Machine-learning estimates, not calculations

Compound  Method  Remark  Work of separation [J/m²]
GaAs(110) covered by Mo(110)  ML-r2SCAN+rVV10  this method failed a lab check: work of separation  2.7
TiAl(101) on GaPO4(01−12) (berlinite structure)  ML-r2SCAN+rVV10  this method failed a lab check: a work of adhesion's change between two substrates  1.9
Gd2BiO2(101) covered by LiGa(111)  ML-r2SCAN+rVV10  -  1.1
MgF2(110) covered by YH2(111)  ML-r2SCAN+rVV10  this method failed a lab check: work of separation  0.6
Mo5Si3(101) covered by LiTl(111)  ML-r2SCAN+rVV10  -  2.1
Ag(111) covered by CoSi2(110)  ML-r2SCAN+rVV10  -  2.4
Pbcn V2C(010) on R-3m KPrTe2(10-14)  ML-r2SCAN+rVV10  this method failed a lab check: work of separation  1.8
Cu3TaSe4(110) covered by InSb(110)  ML-r2SCAN+rVV10  -  0.5
Tl(10-11) covered by Cu(111)  ML-r2SCAN+rVV10  -  1.7
Er2O2Se(01-11) covered by CoSi2(111)  ML-r2SCAN+rVV10  this method failed a lab check: work of separation  1.2
SrTiO3(100) covered by HoS(100)  ML-r2SCAN+rVV10  this method failed a lab check: work of separation  2.6
CaZn2As2(0001) covered by LaSeF(0001)  ML-r2SCAN+rVV10  -  0.6